ML estimates for possibly hypothetical materials (not simulated directly)

Compound  Space group  System  Theory  Remark  Result
non-crystalline Mg0.59Al0.41O1.2  -  -  an ML model of a learned potential  -  mass density 2.90 g/cc
a-B0.7Tm0.3O1.5/gallium nitride interface  -  -  ML-r2SCAN with hybrid band edges  a learned potential made the glass; this method failed a lab check; 4f levels left out  conduction band offset of B0.7Tm0.3O1.5 with respect to GaN 3.49 eV
Ag2CdGeSe4  Pmn21  -  ML-DFT-r2SCAN  -  ε∞ 8.2
Gd2Mn3S12Sb4  P-1, No. 2  carriers: both  ML-HSE06 with spin-orbit coupling where it matters, averaged at 300 K  -  ⟨mh*⟩ (HSE06) 1.85 mₑ
Ba2AuGa3  Fmmm  -  ML-DFT-r2SCAN  -  bulk modulus K 42.8 GPa
AlSb/In0.1875Al0.0625Ga0.75Sb on InP(001)  -  -  ML-HSE06 with spin–orbit coupling  this method failed a lab check  conduction band offset of In0.1875Al0.0625Ga0.75Sb with respect to AlSb -0.06 eV
TiWN2  P-6m2  Ti and W on each other's sites, charge: 0  ML-DFT-r2SCAN  -  formation energy of a pair of neighbouring anti-site defects 0.07 eV
lithium strontium phosphate (LiSrPO4)  P31c, No. 159  -  ML-DD-r2SCANH with spin-orbit coupling  -  predicted E_gap 9.12 eV